Surrogate-model predictions

β-WP$_2$(010)/tetragonal ZnF$_2$(100) interface by ML-r2SCAN+rVV10 (remark: this method failed a lab check: work of separation) => ideal work of separation 0.3 J m-2
cubic Nb$_3$Ge(100)/cubic GaAs(110) interface by ML-r2SCAN+rVV10 (remark: this method failed a lab check: work of separation) => ideal work of separation 2.45 J m-2
R3m NiS(02-21) on Pm-3m CoGa(110) by ML-r2SCAN+rVV10 => ideal work of separation 1.94 J m-2
orthorhombic MgGeN$_2$(010)/cubic AlP(110) interface by ML-r2SCAN+rVV10 => ideal work of separation 1.64 J m-2
bcc Mo(111)/tetragonal Bi$_2$O$_2$Te(101) interface by ML-r2SCAN+rVV10 (remark: this method failed a lab check: work of separation) => ideal work of separation 2.59 J m-2
rhombohedral Y$_2$C(10-14)/orthorhombic Cs$_2$S$_3$(110) interface by ML-r2SCAN+rVV10 (remark: this method failed a lab check: work of separation) => ideal work of separation 1.51 J m-2
delafossite-type PtCoO$_2$(01−12) with a Cu(001) overlayer by ML-r2SCAN+rVV10 (remark: this method has passed no lab check, and failed one on pairs that react) => ideal work of separation 2.4 J m-2
GeO$_2$(110) (rutile type) with a K(110) overlayer by ML-r2SCAN+rVV10 (remark: this method failed a lab check: a work of adhesion's change between two substrates) => ideal work of separation 1.15 J m-2
fcc Au(111)/chalcopyrite ZnSnSb$_2$(110) interface by ML-r2SCAN+rVV10 (remark: this method failed a lab check: work of separation) => ideal work of separation 1.45 J m-2
tetragonal CdSnP$_2$(100)/cubic CdS(100) interface by ML-r2SCAN+rVV10 => ideal work of separation 1.79 J m-2
cubic Fe(110)/tetragonal MgF$_2$(110) interface by ML-r2SCAN+rVV10 (remark: this method failed a lab check: work of separation) => ideal work of separation 0.76 J m-2
Sb(0001) on Ta3N5(011) (pseudobrookite structure) by ML-r2SCAN+rVV10 (remark: this method failed its lab check) => ideal work of separation 0.48 J m-2